Estimates, from a fitted model

# ML-estimated static permittivity; ML-estimated bandgap [eV]; ML-estimated coefficient of thermal conductivity [W/(m K)]
Ba1 O3 Pd1: 17 1.74 3.78
Br0.15Cl0.85F5: 4.1 4.28 0.94
PbSn0.4Re0.6O3: 90 1.51 1.72
Y2O2Se (yttrium oxyselenide): 13 3.69 8.2
Ba2YNb0.98As0.02Ce0.016O6.032 (Fm-3m): 42 3.76 3.21
Ge3 O12 Sr2 Ta1 Y1: 14 4.66 1.30
Co1 Gd2 O6 Pr1 (P2_1/c): 20 2.23 2.22
B3 S10 Sr4 Tb1: 11 3.12 0.90